Machine-learning estimates, not calculations

monoclinic zirconium dioxide in No. 14, complex formed by a Ge substitutional on Zr and an In substitutional on Zr by surrogate hybrid DFT (HSE06) → Eb (positive if bound) for Fermi energy at the conduction band edge -0.18 eV
m-hafnia, complex formed by a F substitutional on O and a vanadium interstitial defect by ML-hybrid DFT (HSE06) → Eb (positive if bound) for F_O• + vanadiumᵢ••• ⇌ (F_O-vanadiumᵢ)•••• -0.67 eV
4H-silicon carbide in No. 186, complex formed by a Ga substitutional on Si and an In substitutional on C by estimated hybrid DFT (HSE06) → Eb (positive if bound) for Fermi energy at the valence band edge 1.45 eV
zincblende indium(III) phosphide, complex formed by antisite P on the In sublattice and a K interstitial defect by estimated hybrid DFT (HSE06) → Eb (positive if bound) for P_In× + Kᵢ• ⇌ (P_In-Kᵢ)• 0.47 eV
monoclinic ordered Hf₀.₅Zr₀.₅O₂ in No. 7, complex formed by a W substitutional on Zr and the Hf vacancy, an ordered alloy by ML-estimated hybrid DFT (HSE06) → Eb (positive if bound) for W_Zr•• + V_Hf′ ⇌ (W_Zr-V_Hf)• 0.79 eV